Surrogate-model predictions

formula & theory & remark & work of separation [J/m²] \\
\hline
Ir (001) on CoO-terminated PtCoO$_2$ (01$\bar{1}$1) (delafossite structure) & ML-estimated r²SCAN+rVV10 & this method has passed no lab check, and failed one on pairs that react & 3.07 \\
Hf (10$\bar{1}$1) (P6$_3$/mmc)/Pa (101) (I4/mmm) & ML-estimated r²SCAN+rVV10 & - & 3.59 \\
NbGa$_3$ (112) (I4/mmm)/InTe (111) (Fm$\bar{3}$m) & ML-estimated r²SCAN+rVV10 & - & 1.36 \\
FePt (101) (P4/mmm)/Hf$_2$Te (100) (C2/m) & ML-estimated r²SCAN+rVV10 & - & 2.67 \\
Sr$_3$SnO (100) (Pm$\bar{3}$m)/WN (10$\bar{1}$0) (P$\bar{6}$m2) & ML-estimated r²SCAN+rVV10 & - & 1.89 \\
Pt$_2$Si (100) (I4/mmm)/InSe (0001) (P6$_3$/mmc) & ML-estimated r²SCAN+rVV10 & this method failed a lab check: work of separation & 0.55 \\
LaZn$_5$ (10$\bar{1}$0) (P6/mmm)/CdF$_2$ (111) (Fm$\bar{3}$m) & ML-estimated r²SCAN+rVV10 & this method failed a lab check: work of separation & 1.86 \\
Mg(0001) on LiCl(001) (rock salt structure) & ML-estimated r²SCAN+rVV10 & this method failed a lab check: a work of adhesion's change between two substrates & 0.19 \\